Calculated results with some random noise added

crystal  symmetry  case  theory  migration barrier (within the (0 0 1) plane) [eV]
hexagonal carborundum  #186  As interstitial migration, 4H, 3+ charge state  approximate hybrid DFT (HSE06)  1.96